- orthorhombic AlGaN2 (110) [wurtzite (10-10)]/orthorhombic CuSbS2 (001) stack: ML-r2SCAN+rVV10 with HSE06 band edges VBO (film relative to the substrate) -1.36 eV
- junction between β-Al0.75In0.25GaO3 and β-Al0.5In0.5GaO3, coherently strained to (001)-oriented β-Al0.75Ga1.25O3: an ML model of a dielectric-dependent hybrid+SOC (remark: this method failed a lab check) VBO (first layer relative to the second layer) -0.30 eV